Estimated by a model fitted to DFT

crystal & space group & system & functional & result \\
\hline
BN & F-43m & interstitial C next to interstitial vanadium (V, which isn't a vacancy) & ML-predicted HSE06 & pairing energy for C_i[1-] + vanadium_i[1+] → (C_i-vanadium_i)[0] (> 0 is attractive) 4.32 eV \\
zinc blende SiGe & - & S_Si–Mg_Si center, ordered alloy phase & ML-predicted HSE06 & pairing energy for Mg_Si[2-] + S_Si[2+] → (Mg_Si-S_Si)[0] (> 0 is attractive) 1.31 eV \\
HfZrO4 & Pc & Zn_Zr–Ti_Hf center, ordered alloy phase & surrogate HSE06 & pairing energy for neutral pair from neutral constituents (> 0 is attractive) 0.4 eV \\
monoclinic HfO2 & P21/c & Nb_Hf–Mn_Hf center & estimated HSE06 & pairing energy for Mn_Hf[1+] + Nb_Hf[1+] → (Mn_Hf-Nb_Hf)[2+] (> 0 is attractive) -0.08 eV \\
wurtzite AlN & P63mc & I_N–Hf_Al center & estimated HSE06 & pairing energy for Hf_Al[1+] + I_N[1+] → (Hf_Al-I_N)[2+] (> 0 is attractive) 0.13 eV \\
α-quartz SiO2 & P3221 & V_Si–N_O center & surrogate HSE06 & pairing energy for N_O[1-] + V_Si[4-] → (N_O-V_Si)[5-] (> 0 is attractive) -2.43 eV \\
diamond (C) & - & O_i–Al_C center & ML-HSE06 & pairing energy for Al_C[0] + O_i[0] → (Al_C-O_i)[0] (> 0 is attractive) 2.07 eV \\
beta-Ga2O3 & C2/m & Ni_i–Be_i center & surrogate HSE06 & pairing energy for neutral pair from neutral constituents (> 0 is attractive) 0.43 eV \\
baddeleyite (ZrO2) & - & F_i–Na_Zr center & ML-predicted HSE06 & pairing energy for Na_Zr[1-] + F_i[0] → (Na_Zr-F_i)[1-] (> 0 is attractive) 1.48 eV \\
wurtzite GaN & P63mc & F on N's site next to interstitial Be & estimated HSE06 & pairing energy for F_N[0] + Be_i[2+] → (F_N-Be_i)[2+] (> 0 is attractive) 0.7 eV \\
zinc blende GaP & F-43m & Sr_Ga–Al_Ga center & ML-HSE06 & pairing energy for Al_Ga[0] + Sr_Ga[1+] → (Al_Ga-Sr_Ga)[1+] (> 0 is attractive) 0.15 eV \\
diamond cubic Si & Fd-3m & Cl_i–Ag_Si center & ML-HSE06 & pairing energy for neutral pair from neutral constituents (> 0 is attractive) 1.56 eV \\
zinc blende InP & F-43m & In_i–C_i center & estimated HSE06 & pairing energy for neutral pair from neutral constituents (> 0 is attractive) 1.53 eV \\
InGaZnO4 & P2/m & La on Zn's site next to Re on Zn's site, an ordered alloy & ML-estimated HSE06 & pairing energy for La_Zn[1+] + Re_Zn[4+] → (La_Zn-Re_Zn)[5+] (> 0 is attractive) -1.16 eV \\
rhombohedral perovskite LaAlO3 & - & Sc_Al–B_La center & ML-estimated HSE06 & pairing energy for B_La[1+] + Sc_Al[0] → (B_La-Sc_Al)[1+] (> 0 is attractive) 0.57 eV \\
θ-Al2O3 & C2/m & H_i–C_O center & ML-estimated HSE06 & pairing energy for C_O[0] + H_i[1-] → (C_O-H_i)[1-] (> 0 is attractive) 2.78 eV \\